Estimates for ideal, clean interfaces

Task: estimate the ML-predicted r²SCAN+rVV10 result for Ibam Ba2ZnAs2(010) on Fm-3m SrCl2(110).
Answer: interfacial work of separation 0.5 J/m2

Q: What does ML-predicted r²SCAN+rVV10 give for cubic BaSnO₃(110) on top of tetragonal AgAuF₄(100)?
A: The interfacial work of separation is 1.31 J/m2.